Machine-learning estimates, not calculations

1. tetragonal Pd$_{4}$Se(001)/bcc V(110) junction: ML-predicted r2SCAN+rVV10 work of separation 4.93 J m-2
2. tetragonal TaAs(103)/rhombohedral NaTmS$_{2}$(0001) junction: ML-predicted r2SCAN+rVV10 (remark: this method failed a lab check: work of separation) work of separation 0.31 J m-2